AlGaIrO$_6$ [P$\bar{3}$1c, #163], 300 K by ML-r2SCAN+U -> percentage of the inverse lifetime of heat-carrying phonons due to four-phonon collisions 2.6
Nd2MnB8O16 [P42/mnm], at 300 K by ML-DFT (r2SCAN) -> percentage of the inverse lifetime of heat-carrying phonons due to four-phonon collisions 5.0
BiTaSi$_2$O$_8$ [I$\bar{4}$m2, #119], 300 K by ML-DFT (r2SCAN) -> percentage of the inverse lifetime of heat-carrying phonons due to four-phonon collisions 6
LiCuGa2S4 [I-4], at 300 K by ML-DFT (r2SCAN) -> percentage of the inverse lifetime of heat-carrying phonons due to four-phonon collisions 13